Values estimated by a neural network for materials that may not exist.

## MgZnV(PO4)2(OH)2 [P-1]
ML-r²SCAN+U results
electron effective mass for density of states calculations: 10.8 mₑ

## triclinic ordered Na1.75Li0.25HfNiO4 [P1]
ML-r2SCAN results
electron effective mass for density of states calculations: 5.8 mₑ

## tetragonal ordered Hf0.75Ti0.25O2 [I-42m]
ML-r2SCAN results
electron effective mass for density of states calculations: 7.7 mₑ

## K3NaNp2O9 [P-3m1]
ML-r2SCAN results
electron effective mass for density of states calculations: 32 mₑ

## monoclinic Cs3P7 (cesium phosphide) [Cm]
ML-r2SCAN results
electron effective mass for density of states calculations: 1.97 mₑ

## monoclinic Ag2AuBF6 [C2/m]
ML-r2SCAN results
electron effective mass for density of states calculations: 1.43 mₑ

## monoclinic BeSiO3 [C2/c]
ML-r2SCAN results
electron effective mass for density of states calculations: 0.51 mₑ

## CaIn2GeO6 [C2/c]
ML-r2SCAN results
electron effective mass for density of states calculations: 0.35 mₑ

## orthorhombic NaLi2MnO4 (sodium lithium manganese oxide) [Pmn2_1]
ML-r²SCAN+U results
electron effective mass for density of states calculations: 8.0 mₑ

## tetragonal Fr2AgLuF6 (francium silver lutetium fluoride) [I4/m]
ML-r2SCAN results
electron effective mass for density of states calculations: 0.48 mₑ

## orthorhombic CsBaVO4 (cesium barium vanadium oxide) [Pnma]
ML-r2SCAN results
electron effective mass for density of states calculations: 7.4 mₑ

## triclinic C16H32Cl2Co2N2O2 [P-1]
ML-r²SCAN+rVV10 results
electron effective mass for density of states calculations: 13.9 mₑ

## monoclinic CsUSbO6 [P2_1/c]
ML-r2SCAN results
electron effective mass for density of states calculations: 17.1 mₑ

## orthorhombic KLuMnS3 (potassium lutetium manganese sulfide) [Cmcm]
ML-r2SCAN results
electron effective mass for density of states calculations: 3.4 mₑ

## triclinic C17H11LaO11 [P-1]
ML-r²SCAN+rVV10 results
electron effective mass for density of states calculations: 8.1 mₑ

## triclinic C6H22N4OS3Sn [P-1]
ML-r²SCAN+rVV10 results
electron effective mass for density of states calculations: 2.09 mₑ

## Ca2CoGe2O7 [P-421m]
ML-r2SCAN results
electron effective mass for density of states calculations: 0.41 mₑ

## Hg3MgS4 [P-43m]
ML-r2SCAN results
electron effective mass for density of states calculations: 0.103 mₑ

## orthorhombic Cs2MgHfS4 (cesium magnesium hafnium sulfide) [Fddd]
ML-r²SCAN+rVV10 results
electron effective mass for density of states calculations: 1.38 mₑ

## monoclinic Li2NpN3 (lithium neptunium nitride) [C2/m]
ML-r2SCAN results
electron effective mass for density of states calculations: 10.8 mₑ

## Sr(NH2)2 [I41/amd]
ML-r2SCAN results
electron effective mass for density of states calculations: 0.48 mₑ

## monoclinic AgZrO(PO4) [C2/c]
ML-r2SCAN results
electron effective mass for density of states calculations: 0.73 mₑ

## monoclinic Cu2ZnGa2S5 (copper zinc gallium sulfide) [Cm]
ML-r2SCAN results
electron effective mass for density of states calculations: 0.178 mₑ

## rhombohedral YAlIn6Ni2O14 [R3]
ML-r2SCAN results
electron effective mass for density of states calculations: 0.28 mₑ